Q: What does ML-HSE give for AsIr7 (P1)?
A: The predicted band gap is 0.00 eV.

Task: estimate the ML-r²SCAN result for a film of BaCd on amorphous ZrO2 (remark: a learned potential made the glass; this method failed a lab check).
Answer: effective work function 3.54 eV

Task: estimate the ML-r²SCAN result for Sr on amorphous SiO2 (remark: a learned potential made the glass; this method failed a lab check).
Answer: effective work function 2.86 eV

Task: estimate the ML-HSE result for S on As's site in ZnBAsS (P-1) (remark: further charges may be stable).
Answer: transition level above valence band (+1/0) 1.56 eV

Q: What does ML-r²SCAN give for a film of NiSc on amorphous Al2O3, with 2 O/nm² at the interface (remark: a learned potential made the glass)?
A: The unrelaxed work of separation is 3.35 J/m².

Task: estimate the ML-r2SCAN with HSE06 band edges result for a Cl_O center in magnesium carbonate (MgCO3) (R-3c) (optimal growth conditions for forming the defect) (remark: further charges may be stable).
Answer: formation energy with Fermi level in mid gap 3.70 eV

Task: estimate the ML-r2SCAN+U result for F9NiTl3Zn2 (R-3m).
Answer: mean electron mass 1.34 electron masses

Q: What does ML-r²SCAN give for the (0001) surface plane of AlGe2 (P6_222)?
A: The surface energy is 0.68 J/m².

Task: estimate the ML-HSE result for As2GeSe4 (R-3m).
Answer: predicted band gap 0.77 eV

Q: What does ML-HSE give for Li3Sc(OH)6 (R-3c)?
A: The electronic permittivity is 2.52.

Q: What does ML-r²SCAN give for Ca2ScSr2Ge2O8(AsO4) (Ibca)?
A: The bulk modulus is 120 GPa.

Q: What does an ML model of a dielectric-dependent hybrid with spin–orbit coupling give for the BaSnO3–Ba0.5Sr0.5HfO3 heterointerface, (001) orientation, at the in-plane lattice constant of Ba0.5Pb0.5HfO3 (remark: this method failed a lab check)?
A: The hole barrier from the first layer into the second is -0.04 eV.

Task: estimate the ML-r²SCAN result for the (3 1 -1) surface plane of CrOTe2Y (C2/m).
Answer: surface energy 0.51 J/m²

Task: estimate the ML-HSE06 with spin–orbit coupling result for the In0.3125Al0.6875As0.3125P0.6875–GaAs heterointerface, (110) orientation, at the in-plane lattice constant of Al0.5625Ga0.4375As (remark: this method failed a lab check).
Answer: hole barrier from the first layer into the second -0.66 eV

Task: estimate the ML-HSE result for LuSc2O4I (P4/mmm).
Answer: predicted band gap 3.55 eV

Task: estimate the ML-r²SCAN result for HfN4Zn4 (Pnnm).
Answer: electronic permittivity by r2SCAN 7.21

Q: What does ML-r2SCAN+U give for Al7F16La16O24V (P-1)?
A: The shear modulus is 58 GPa.

Task: estimate the ML-r2SCAN+rVV10 result for a-Si0.66Sr0.19Al0.15OxNy (N/(N+O) = 0.4) (remark: a learned potential made the glass).
Answer: Young's modulus 114 GPa

Task: estimate the ML-r2SCAN with HSE06 band edges result for N on O's site in AlHfBO5 (C2/c) (remark: further charges may be stable).
Answer: transition level above valence band (0/-1) 2.34 eV

Q: What does ML-r²SCAN give for W as a dilute alloying solute in fcc elemental rhodium?
A: The heat of solution from its element is -1.14 eV.

Task: estimate the ML-HSE06 on a learned potential's paths result for Li migration by the interstitial mechanism in Li6In2Co3Ag6Sn3S18 (Cc) (charge: 1, path: the easiest).
Answer: migration barrier 0.37 eV

Task: estimate the ML-r2SCAN+rVV10 result for In2MgS2Se2 (R-3m).
Answer: predicted band gap 1.63 eV

Q: What does ML-r²SCAN give for AlMgS5ScZn (P2_1)?
A: The energy of formation is -1.52 eV per atom.

Task: estimate the ML-r²SCAN result for the In–Rh exchange defect in Ce5In4Rh2 (Pbam) (charge: 0).
Answer: energy to exchange two nearby atoms 1.13 eV